| Compound | Theory | n-type SBH [eV] |
|---|---|---|
| Pd(111) in contact with CaWO<sub>4</sub>(112) | ML-r2SCAN+rVV10 with HSE06 band edges | 2.00 |
| Os(0001) on SrO(001) (rock salt structure) | ML-r2SCAN+rVV10 with HSE06 band edges | 2.77 |
| Ir(001) in contact with YTaO<sub>4</sub>(010) | ML-r2SCAN+rVV10 with HSE06 band edges | 1.66 |
| Rh(111) in contact with NaCl(110) | ML-r2SCAN+rVV10 with HSE06 band edges | 2.81 |
| Bi(0001) in contact with polar orthorhombic hafnia-structured ZrO<sub>2</sub>(210) | ML-r2SCAN+rVV10 with HSE06 band edges | 2.22 |
| Pt<sub>3</sub>Sn(111) in contact with BeO(11−20) | ML-r2SCAN+rVV10 with HSE06 band edges | 5.54 |
| Pb(111) on TiO2(110) (brookite structure) | ML-r2SCAN+rVV10 with HSE06 band edges | 0.43 |
| Na(110) in contact with SrF<sub>2</sub>(110) | ML-r2SCAN+rVV10 with HSE06 band edges | 1.81 |
| Pt(111) in contact with WO<sub>3</sub>(−101) | ML-r2SCAN+rVV10 with HSE06 band edges | 0.15 |
| Ni(111) in contact with La<sub>2</sub>SiO<sub>5</sub>(−101) | ML-r2SCAN+rVV10 with HSE06 band edges | 2.85 |
| CuAu(101) in contact with CaSnO<sub>3</sub>(001) | ML-r2SCAN+rVV10 with HSE06 band edges | 1.07 |
| Pt<sub>3</sub>Sn(111) in contact with LiYF<sub>4</sub>(112) | ML-r2SCAN+rVV10 with HSE06 band edges | 4.71 |